To the reader: each result here is what a machine-learned model estimates the named functional would give, not a calculation or measurement. Some random noise has been added.

The ML-HSE06 result for the pair binding energy (energy of the isolated neutral defects minus that of the neutral pair) of S substituting for Si with Co occupying one Si site as its nearest neighbour in SiGe is 1.4 eV.
Evaluating the trap binding energy (last interstitial only, all species neutral, positive if trapped) for Si containing a single Ni interstitial attached to a vacancy with two Sb on neighbouring lattice sites with ML-HSE06 gives about 2.8 eV.
In this work, the pair dissociation energy (energy needed to split the neutral pair into isolated neutral defects) for silicon containing substitutional Se on the Si site and a single Ru atom replacing Si as nearest neighbours at the ML-HSE06 level is about 2.1 eV.
ML-HSE06 predicts the defect-defect binding energy for the nearest-neighbour configuration of a substitutional Ru atom and the Mo interstitial in Ge (remark: all defects neutral) to be 1.7 eV.
We consider Mg on the Si sublattice and an interstitial W atom on neighbouring sites in SiGe, for which the ML-HSE06 association energy (energy released on pairing, with all species neutral) is about 1.88 eV.
[ML-HSE06] The association energy (energy released on pairing, with all species neutral) for the Se-on-Ge substitution as a nearest neighbour of a single As atom replacing Ge in germanium is 0.7 eV.
Q: What is the ML-HSE06 defect-pair binding energy for substitutional Bi on the Ge site and the Pt_Ge substitutional defect in adjacent positions in the SiGe, ordered as zinc blende (the real alloy is random) lattice (remark: all defects neutral)? A: 1.40 eV.
Here the neutral-interstitial binding energy for the W_i defect bound to the Se2V cluster in Si (Fd-3m) is given by ML-HSE06 as 2.20 eV.
The ML-HSE06 result for the binding energy of the added interstitial of an interstitial vanadium atom held at a vacancy with one Be on neighbouring lattice sites in Si (remark: all defects neutral) is 2.95 eV.
In the case of a complex of C substituting for Ge and interstitial W at nearest-neighbour separation in SiGe, the neutral complex binding energy from ML-HSE06 is about 0.35 eV.
For the defect in Ge (Fd-3m) made by adding interstitial Mo to the vacancy-centred B4V cluster (remark: all defects neutral), the ML-HSE06 incremental interstitial binding energy is 4.53 eV.
The ML-HSE06 result for the neutral-pair binding energy of SiGe with Cu occupying one Si site sitting right next to an empty Si lattice site is about 1.24 eV.
For Re on a host lattice site and substitutional Sn on neighbouring sites in Si, the binding energy (drop in energy from two distant neutral defects to one neutral pair) expected from ML-HSE06 is about 0.04 eV.
Method: ML-HSE06; property: cluster binding energy (isolated neutral vacancy and dopants minus the neutral cluster); structure: a vacancy whose nearest neighbours include one N and three P in germanium; value: 6.1 eV.
Density functional theory with ML-HSE06 puts the association energy (energy released on pairing, with all species neutral) for the 1NN complex of an extra vanadium atom between lattice sites with P at a site normally held by Si in silicon at about 0.5 eV.
With exchange and correlation described by ML-HSE06, the binding energy (cost of moving the two defects far apart, all species neutral) for substitutional Te on the Ge site and a single Mn atom replacing Ge on neighbouring sites in germanium is 1.58 eV.
